Estimated by a model fitted to DFT

According to estimated r2SCAN+rVV10, Ca4Sb2O(001) on La2O2Se(01-11) has a work per unit area to separate the interface into two free surfaces of 0.54 J/m^2.
At the estimated r2SCAN+rVV10 level, TiIr3(110) on BaMoO3(100) shows a work per unit area to separate the interface into two free surfaces of 3.11 J/m^2.
At the estimated r2SCAN+rVV10 level, anti-CdI2-structured Ta2C(0001) covered by Sr(111) (remark: this method has passed no lab check, and failed one on pairs that react) shows a reversible work per unit area to separate the interface into two free surfaces of 2.04 J/m^2.
At the estimated r2SCAN+rVV10 level, ZrTe2(0001) on IrO2(100) shows a work per unit area to separate the interface into two free surfaces of 0.44 J/m^2.
At the estimated r2SCAN+rVV10 level, PdHg(101) on Pt2Si(100) shows a work per unit area to separate the interface into two free surfaces of 2.43 J/m^2.
According to estimated r2SCAN+rVV10, LiPd(10-10) on Zn2V2O7(110) (remark: this method failed a lab check: work of separation) has a work per unit area to separate the interface into two free surfaces of 1.32 J/m^2.
At the estimated r2SCAN+rVV10 level, Al(111) on NiSi(011) shows a work per unit area to separate the interface into two free surfaces of 2.21 J/m^2.
At the estimated r2SCAN+rVV10 level, ZrIr3(111) on Th(111) shows a work per unit area to separate the interface into two free surfaces of 4.1 J/m^2.
At the estimated r2SCAN+rVV10 level, C2/c Pd5B2(201) on Immm Li2PdO2(011) (remark: this method failed a lab check: work of separation) shows a work per unit area to separate the interface into two free surfaces of 1.29 J/m^2.
At the estimated r2SCAN+rVV10 level, WSi2(110) on Nb3Sn(111) shows a work per unit area to separate the interface into two free surfaces of 4.27 J/m^2.
According to estimated r2SCAN+rVV10, Ni2Si(101) on PbSe(111) (remark: this method failed a lab check: work of separation) has a work per unit area to separate the interface into two free surfaces of 1.27 J/m^2.
At the estimated r2SCAN+rVV10 level, I4/mcm Mo5Ge3(110) on P63/mmc NiAs(10-10) shows a work per unit area to separate the interface into two free surfaces of 2.81 J/m^2.